Approximate values: calculated results with some random noise added.

Approximate DFT-r2SCAN association energy (positive = bound) for Si$_{As}$′ + H$_{i}$′ ⇌ (Si$_{As}$-H$_{i}$)′′ for Si on As's site next to interstitial H in cubic BAs (F-43m): -0.5 eV.
Checked the approximate DFT-HSE06 association energy (positive = bound) for Fermi energy at the valence band edge for the complex formed by the arsenic vacancy and the gallium vacancy in CuAu-type In$_{0.5}$Ga$_{0.5}$As (an ordered alloy) (remark: v_Ga can rearrange into a lower defect) and got 1.56 eV.
The approximate PBE0 prediction for the association energy (positive = bound) for Ca$_{Hf}$′′ + Sn$_{Hf}$′′ ⇌ (Ca$_{Hf}$-Sn$_{Hf}$)′′′′ of the complex formed by a calcium atom occupying a hafnium lattice site and a tin atom occupying a hafnium lattice site in monoclinic HfO$_2$ (P2$_1$/c, monoclinic) (remark: some electrons of Ca_Hf–Sn_Hf(-4) may be the host's own) is -0.7 eV.
The approximate DFT-HSE06 value of the association energy (positive = bound) for Fermi energy at the valence band edge for the complex formed by the hydrogen interstitial and a nitrogen self-interstitial in wurtzite AlN (P6$_3$mc, hexagonal) is about -1.40 eV.
Within the approximate DFT-HSE06 approximation, the association energy (positive = bound) for C$_{Al}$′′′ + V$_{Al}$′′′ + e⁻ ⇌ (C$_{Al}$-V$_{Al}$)′′′′′′′ for C on Al's site next to a vacancy of Al in alpha-Al2O3 (R-3c) (remark: the host may rearrange around C_Al–v_Al(-7); C_Al–v_Al(-7) may not be converged; the host may rearrange around C_Al(-3); v_Al can rearrange into a lower defect) takes the value -1.23 eV.
The approximate DFT-HSE06 result for the association energy (positive = bound) for Fermi energy at the conduction band edge of the complex formed by a phosphorus atom occupying a silicon lattice site and a tin atom occupying a germanium lattice site in zinc-blende Si$_{0.5}$Ge$_{0.5}$ (F-43m, cubic, an ordered alloy) (remark: P_Si–Sn_Ge(+1) can rearrange into a lower defect; P_Si(+1) can rearrange into a lower defect; Sn_Ge(0) can rearrange into a lower defect) is about 0.1 eV.
We report the approximate DFT-r2SCAN association energy (positive = bound) for N$_{Se}$′ + V$_{W}$′′ ⇌ (N$_{Se}$-V$_{W}$)′′′ for N on Se's site next to a vacancy of W in 2H-WSe2 (P63/mmc) as -0.54 eV.
Going by approximate DFT-HSE06, the association energy (positive = bound) for N$_{P}^{×}$ + V$_{In}$′′ ⇌ (N$_{P}$-V$_{In}$)′′ for the complex formed by a nitrogen atom occupying a phosphorus lattice site and the indium vacancy in zinc-blende InP (remark: N_P–v_In can rearrange into a lower defect; v_In can rearrange into a lower defect) should be about -0.1 eV.
Using approximate DFT-HSE06, we find that the association energy (positive = bound) for Fermi level at the host's own trapped hole's level for the complex formed by the oxygen vacancy and the oxygen vacancy in bixbyite In$_2$O$_3$ (Ia-3, cubic) is about -1.19 eV.
The approximate DFT-HSE06 association energy (positive = bound) for Fermi level at the host's own trapped hole's level for the complex formed by a tungsten atom occupying a hafnium lattice site and an oxygen self-interstitial in ordered Hf$_{0.5}$Zr$_{0.5}$O$_2$ (Pc, monoclinic, an ordered alloy) (remark: the host may rearrange around O_i(+2)) is -0.77 eV.
The table lists the approximate DFT-HSE06 association energy (positive = bound) for B$_{Si}^{×}$ + Ge$_{Si}^{×}$ ⇌ (B$_{Si}$-Ge$_{Si}$)$^{×}$ for the complex formed by a boron atom occupying a silicon lattice site and a germanium atom occupying a silicon lattice site in 4H-SiC as 0.6 eV.
Q: What is the approximate DFT-r2SCAN association energy (positive = bound) for As$_{Si}^{•}$ + As$_{Si}^{•}$ ⇌ (As$_{Si}$-As$_{Si}$)$^{••}$ for the complex formed by an arsenic atom occupying a silicon lattice site and an arsenic atom occupying a silicon lattice site in 4H-SiC (P6$_3$mc, hexagonal)? A: about -0.88 eV.
Modelling the complex formed by an aluminum atom occupying a silicon lattice site and a gallium atom occupying a silicon lattice site in α-quartz SiO$_2$ with approximate DFT-r2SCAN, one finds that the association energy (positive = bound) for Al$_{Si}^{×}$ + Ga$_{Si}^{×}$ ⇌ (Al$_{Si}$-Ga$_{Si}$)$^{×}$ is 0.0 eV.
For a system consisting of Ca on Zr's site next to Si on Zr's site in monoclinic ZrO2 (P21/c), the approximate PBE0 association energy (positive = bound) for Ca$_{Zr}$′′ + Si$_{Zr}^{×}$ ⇌ (Ca$_{Zr}$-Si$_{Zr}$)′′ is about 0.29 eV.
For Ge on Al's site next to Zr on Al's site in alpha-Al2O3 (R-3c) (remark: some electrons of Ge_Al–Zr_Al(-4) may be the host's own; Ge_Al–Zr_Al(-4) may not be converged; the host may rearrange around Ge_Al–Zr_Al(-4); some electrons of Ge_Al(-3) may be the host's own), the approximate PBE0 association energy (positive = bound) for Ge$_{Al}$′′′ + Zr$_{Al}$′ ⇌ (Ge$_{Al}$-Zr$_{Al}$)′′′′ is about 0.84 eV.
The approximate DFT-r2SCAN result for the association energy (positive = bound) for B$_{N}^{×}$ + H$_{i}$′ ⇌ (B$_{N}$-H$_{i}$)′ of the complex formed by a boron-on-nitrogen antisite and the hydrogen interstitial in h-BN (P6$_3$/mmc, hexagonal) is 2.7 eV.
Approximate DFT-HSE06 puts the association energy (positive = bound) for B$_{Mg}$′ + Ti$_{Mg}^{×}$ ⇌ (B$_{Mg}$-Ti$_{Mg}$)′ for the complex formed by a boron atom occupying a magnesium lattice site and a titanium atom occupying a magnesium lattice site in B1 MgO (remark: B_Mg–Ti_Mg can rearrange into a lower defect) at about 0.7 eV.
Estimated association energy (positive = bound) for Ca$_{Ga}$′ + S$_{N}^{•}$ ⇌ (Ca$_{Ga}$-S$_{N}$)$^{×}$ for the complex formed by a calcium atom occupying a gallium lattice site and a sulfur atom occupying a nitrogen lattice site in wurtzite GaN (P6$_3$mc, hexagonal) (approximate DFT-HSE06): about 0.81 eV.
